Surrogate-model predictions for known or invented materials.

According to ML-HSE06 hybrid DFT, C on N's site in Ca(N3)2 (P21/m) (remark: further charges may be stable) has a transition level above valence band (0/-1) of 1.68 eV.
According to ML-r²SCAN with HSE06 band edges, N on O's site in ScBO3 (R-3c) (remark: further charges may be stable) has a transition level above valence band (0/-1) of 2.87 eV.